Estimated by a model fitted to DFT

R-3m B6As(10-11) grown on Pnma LaLuO3(001) was studied in ML-r2SCAN+rVV10, where its work of separation W_sep equals 2.13 J m⁻².

P6_3/mmc V2AlC(0001) grown on P-3m1 Er2O2Se(0001) was studied in ML-r2SCAN+rVV10 (remark: this method failed a lab check: work of separation), where its work of separation W_sep equals 2.41 J m⁻².

Within ML-r2SCAN+rVV10, P-4m2 AlGaAs2(100) [zincblende (110)] grown on I-43m Li3NbO4(110) is found to have a work of separation W_sep of 0.83 J m⁻².

Cmcm Ta3N5(001) grown on Pnma Ca2Sn(100) was studied in ML-r2SCAN+rVV10, where its work of separation W_sep equals 1.79 J m⁻².

Pm-3m ScPt3(100) grown on Fm-3m LuS(100) was studied in ML-r2SCAN+rVV10, where its work of separation W_sep equals 3.82 J m⁻².

Fm-3m Au(100) grown on P6/mmm ThIr5(0001) was studied in ML-r2SCAN+rVV10, where its work of separation W_sep equals 3.39 J m⁻².

Within ML-r2SCAN+rVV10, Cmcm NiB(010) grown on P-6m2 TaN(11-20) is found to have a work of separation W_sep of 3.52 J m⁻².

Pm-3m NbIr3(111) on Fm-3m CoSi2(110) was studied in ML-r2SCAN+rVV10, where its work of separation W_sep equals 4.67 J m⁻².

Im-3m W(110) grown on Pbca ZnSb(100) was studied in ML-r2SCAN+rVV10 (remark: this method failed a lab check: work of separation), where its work of separation W_sep equals 2.58 J m⁻².

Pm-3n V3Sb(111) grown on P6_3/mmc Be(0001) was studied in ML-r2SCAN+rVV10, where its work of separation W_sep equals 3.58 J m⁻².

Pnma Ba3GeO(010) on Pm-3m K3OI(100) was studied in ML-r2SCAN+rVV10, where its work of separation W_sep equals 0.9 J m⁻².

Within ML-r2SCAN+rVV10, Fm-3m NaBr(100) on Fm-3m PbTe(100) is found to have a work of separation W_sep of 0.24 J m⁻².

Fm-3m Pt(100) grown on P-31m BaSb2O6(10-12) was studied in ML-r2SCAN+rVV10 (remark: this method failed a lab check: work of separation), where its work of separation W_sep equals 1.55 J m⁻².

Within ML-r2SCAN+rVV10, Pbam Bi2Al4O9(001) grown on Pnma CaTiO3(100) is found to have a work of separation W_sep of 0.38 J m⁻².

P4/nmm ZrSiS(001) on Fm-3m Au(111) was studied in ML-r2SCAN+rVV10, where its work of separation W_sep equals 0.81 J m⁻².

Within ML-r2SCAN+rVV10, R-3m BaNiF6(10-10) grown on R-3m AgScO2(01-12) is found to have a work of separation W_sep of 0.67 J m⁻².